Approximate values from a learned model for known or invented materials (not calculations):

Calculations on Ni4O12SrZr3 [#204] with ML-r²SCAN+U yield a reflectivity at the dip of 10.6 %.

Calculations on CZr3 [#139] with ML-r²SCAN yield a DOS(EF) of 0.78 per eV per atom.